Properties predicted by machine learning for materials that may not exist.

ML-HSE06 run on AlRe3O12 in R3c, Al on O's site (remark: further charges may be stable) finished: transition level above valence band (0/-1) = 4.35 eV
ML-r2SCAN+rVV10 with HSE06 band edges run on Cu2InGaTe2Se2 in C2, Co on Ga's site (remark: further charges may be stable) finished: transition level above valence band (+1/0) = 0.05 eV
ML-r2SCAN with HSE06 band edges run on Ba2ZnP2 in I4/mmm, interstitial P, in the growth that favours it most (remark: further charges may be stable) finished: formation energy with Fermi level in mid gap = 1.35 eV
ML-r2SCAN run on Pt7Cu/ZnSe(001) interface finished: interface energy = 0.96 J/m²